Estimated by a model fitted to DFT

[ML-estimated HSE06] α-quartz SiO2, Ga replacing a Si atom next to Se in place of one O atom (remark: shallow levels aren't counted): 0/-1 ionization level above the VBM = 3.17 eV
[ML-HSE06] hexagonal GaN, W-on-Ga substitution and In at a site normally held by Ga on neighbouring sites (remark: shallow levels aren't counted): ε(+1/0) above the valence band maximum = 2.93 eV
[ML-estimated HSE06] α-Al2O3, substitutional Ga on the Al site next to Ba occupying one Al site (remark: shallow levels aren't counted): transition level above valence band (+2/+1) = 0.37 eV
[ML-estimated HSE06] ferroelectric orthorhombic HfO2, first-neighbour pair formed by Y occupying one Hf site and one Be atom in an interstitial position (remark: shallow levels aren't counted): thermodynamic charge transition level (-1/-3) from the valence band = 5.58 eV
[estimated HSE06] bixbyite In2O3, complex of As substituting for O and substitutional Be on the In sublattice (remark: shallow levels aren't counted): transition level above valence band (+4/+2) = 1.57 eV
[ML-predicted HSE06] 4H-SiC, one Na atom in place of a host C atom and the F-on-C substitution on neighbouring sites (remark: shallow levels aren't counted): transition level above valence band (+1/0) = 1.71 eV
[ML-HSE06] monoclinic Ga2O3, 1NN complex of W substituting for Ga with the Ga vacancy (remark: shallow levels aren't counted): location of ε(+1/0) above the valence band edge = 1.28 eV